formula  space group  method  square root of the mean-square Fermi velocity [×10⁵ m/s]
LaAg₂CuP  P4/nmm  ML-r²SCAN  6.08
ScNb2Cr3  P4/mmm  ML-r²SCAN  3.35
MnIr₄Al₃  Pmmm  ML-r²SCAN  6.50
Th3Si6B4Ru14Se2  Imm2  ML-r²SCAN  2.91
Sr3Ge4Au7  Pmmm  ML-r²SCAN  5.88
NdMn4Co8  Cc  ML-r²SCAN  2.05
YCu₃Al₂  Cmmm  ML-r²SCAN  7.13
Al₃NiSi₂  Pnma  ML-r²SCAN  6.25
PdCr2Se4  Fd-3m  ML-r²SCAN  3.57
CdMn2Po4  P21/c  ML-r²SCAN  3.23
ZrPd₃Mg₂  P4/mmm  ML-r²SCAN  6.17
Pt8AuZn2  Immm  ML-r²SCAN  3.31
HfCrPdGa  F4̄3m  ML-r²SCAN  3.46
MgPt₉Sb₂  P4/mmm  ML-r²SCAN  2.99
Nb5Po8  Pm-3  ML-r2SCAN+rVV10  1.96
CaCu₅In  R3̄m  ML-r²SCAN  6.14
BaCa₂La₃Te₆  R3̄m  ML-r2SCAN+rVV10  5.23
La₄AgNi₂  R3̄m  ML-r²SCAN  3.48
SrAu8P2  I4  ML-r²SCAN  6.16
In₂PdZn₃Ge₄  P4̄m2  ML-r²SCAN  8.4
NbNi3Cu  P-4c2  ML-r²SCAN  3.11
Mg₄Au₃Bi  R3̄m  ML-r²SCAN  10.5
BaPt₃Ge₂  P6/mmm  ML-r²SCAN  5.75
Ca₄IrO₆  R3̄c  ML-r²SCAN  1.02
Ba₃Au₃Ag  C2/m  ML-r²SCAN  3.92
Ti₄Co₂Ni₉Ir₉  Pm3̄m  ML-r²SCAN  2.95
PdNiMnSe₄  Imma  ML-r²SCAN  3.72
RaLaPt  P3̄m1  ML-r2SCAN+rVV10  3.55
Sc₃AgAl₈  R3m  ML-r²SCAN  3.57
Rb12Mg9Sc2Tl3F38  P2  ML-r²SCAN  1.92
Zr3Pt3C  C2/m  ML-r²SCAN  3.20
CaSc₄B₃Pd₈  Amm2  ML-r²SCAN  3.73